formula	space group	method	hole effective mass [m₀]
K2Re3S6	C2/c	ML-DFT (r2SCAN)	1.55
triclinic barium indium fluoride BaInF6	P-1	ML-r2SCAN+U	10.1
monoclinic Sr2N2S	C2/c	ML-DFT (r2SCAN)	2.69
triclinic La4TeO8	P-1	ML-r2SCAN+U	4.1
YAuGeS3	Cmcm	ML-DFT (r2SCAN)	0.52
C13H9CoNO5	C2/c	ML-r2SCAN+rVV10	17.3
C22H26Cd2N8O18	P-1	ML-r2SCAN+rVV10	14.2
monoclinic potassium lithium zinc chloride KLiZnCl4	P21/m	ML-r2SCAN+rVV10	1.84